Predictions of a model fitted to DFT for known or invented materials (not first-principles results):

| Compound | Symmetry | Functional | Elastic constant C12 [GPa] |
|---|---|---|---|
| Y6Ru2Cu | Immm | ML-DFT (r2SCAN) | 47 |
| Ni₃Sb₄O₆F₆ | I-43m | ML-r2SCAN+U | 53 |
| MgCdF₄ | Cmmm | ML-r2SCAN+U | 24 |
| Rh₆Pt | C2/m | ML-DFT (r2SCAN) | 199 |
| SrIn₂F₆ | C2/c | ML-DFT (r2SCAN) | 40 |
| Y₄As₂Se₃ | C2/m | ML-r2SCAN+rVV10 | 29 |
| Cs₃Tc₃Sn₂Cl₁₇ | C2/c | ML-r2SCAN+rVV10 | 11 |
| CaGdFe₂O₅ | Pmma | ML-r2SCAN+U | 123 |
| Ca₂SnTe₄ | Ama2 | ML-r2SCAN+rVV10 | 17 |
| BaYScZrO₆ | R3 | ML-DFT (r2SCAN) | 119 |
| Zr₄GeN₃ | P6₃/mmc | ML-DFT (r2SCAN) | 124 |
| Sr₂Gd₂O₅ | C2/c | ML-r2SCAN+U | 72 |